# Neural-network predictions (not calculations)

ML-r2SCAN+rVV10 with HSE06 band edges run on NiAl(110)/ML SnS (remark: this method failed a lab check) finished: electron injection barrier = 0.99 eV
ML-r2SCAN+rVV10 with HSE06 band edges run on AuIn₂(111)/ML GaSe (remark: this method failed a lab check) finished: electron injection barrier = 0.77 eV
ML-r2SCAN+rVV10 with HSE06 band edges run on monolayer GaS on Mo(100) (remark: this method failed a lab check) finished: electron injection barrier = 1.46 eV
ML-r2SCAN+rVV10 with HSE06 band edges run on Sn(101)/ML ZrNCl (remark: this method failed a lab check) finished: electron injection barrier = 0.18 eV
ML-r2SCAN+rVV10 with HSE06 band edges run on Pd(111)/ML PtSe₂ (remark: this method failed a lab check) finished: electron injection barrier = 1.15 eV
ML-r2SCAN+rVV10 with HSE06 band edges run on Sc(101̄0)/ML HfSe₂ (remark: this method failed a lab check) finished: electron injection barrier = 0.27 eV
ML-r2SCAN+rVV10 with HSE06 band edges run on Ag(100)/ML GaTe (remark: this method failed a lab check) finished: electron injection barrier = 0.45 eV
ML-r2SCAN+rVV10 with HSE06 band edges run on V(110)/ML phosphorene (remark: this method failed a lab check) finished: electron injection barrier = 0.71 eV